Machine-learning estimates, not calculations

Crystal & Method & Remark & Ideal work of separation [J/m^2] \\
\hline
orthorhombic Ta3S2(010) covered by tetragonal TaRu(101) & estimated r2SCAN+rVV10 & - & 2.03 \\
monoclinic Ni3Sn4(100) covered by cubic NiAl(110) & estimated r2SCAN+rVV10 & - & 2.7 \\
tetragonal Ba2ZrO4(001) covered by cubic CeO2(110) & estimated r2SCAN+rVV10 & - & 0.86 \\
orthorhombic Ni3B(011) covered by cubic ThN(100) & estimated r2SCAN+rVV10 & - & 3.32 \\
F-43m GaP(100) on P4/nmm BiOF(001) & estimated r2SCAN+rVV10 & - & 0.68 \\
rhombohedral Bi2Se3(0001) covered by orthorhombic FeP2(010) & estimated r2SCAN+rVV10 & - & 0.27 \\
tetragonal CuAlTe2(110) covered by cubic CaSe(100) & estimated r2SCAN+rVV10 & - & 0.46 \\
cubic Ta3Al2C(100) covered by cubic NbN(100) & estimated r2SCAN+rVV10 & - & 3.76 \\
cubic LaRh2(100) covered by hexagonal Nb5N6(10-10) & estimated r2SCAN+rVV10 & - & 3.6 \\
tetragonal RbN3(101) covered by monoclinic CuAl(001) & estimated r2SCAN+rVV10 & this method failed a lab check: work of separation & 0.73 \\
monoclinic Cu2SnS3(010) covered by cubic ZrMo2(110) & estimated r2SCAN+rVV10 & this method failed a lab check: work of separation & 3.64 \\
I4/mmm TiAl3(001) on Pmmn Ag3Sn(001) & estimated r2SCAN+rVV10 & - & 2.29 \\
cubic CsBr(110) covered by cubic NdMg2(111) & estimated r2SCAN+rVV10 & this method failed a lab check: work of separation & 0.43 \\
R-3m Ti8C5(01-15) on Pnnm OsP2(010) & estimated r2SCAN+rVV10 & this method failed a lab check: work of separation & 3.27 \\
tetragonal Fe2B(101) covered by cubic SmRh(110) & estimated r2SCAN+rVV10 & - & 3.37 \\
cubic Ag(100) covered by cubic Y2C3(100) & estimated r2SCAN+rVV10 & - & 1.59 \\
P21/c NdS2(010) on P42/nmc HfO2(001) & estimated r2SCAN+rVV10 & - & 0.9 \\
hexagonal Ti(0001) covered by tetragonal Ti3Ge(110) & estimated r2SCAN+rVV10 & - & 3.85 \\
Im-3m Ta(100) on P42/mnm Bi2MgO6(110) & estimated r2SCAN+rVV10 & this method failed a lab check: work of separation & 8.54 \\
film of Y(0001) on Si2N2O(010) & estimated r2SCAN+rVV10 & this method failed its lab check & 2.87 \\
Fm-3m ThN(111) on Cmcm Pd3S(111) & estimated r2SCAN+rVV10 & - & 4.36 \\
tetragonal Cu2HgGeS4(103) covered by orthorhombic K2SO4(100) & estimated r2SCAN+rVV10 & - & 0.47 \\
cubic Ge(110) covered by cubic LaBi(100) & estimated r2SCAN+rVV10 & this method failed a lab check: work of separation & 1.2 \\
I4/mmm TiAl3(101) on Pm-3m SrTiO3(100) & estimated r2SCAN+rVV10 & this method failed a lab check: work of separation & 1.95 \\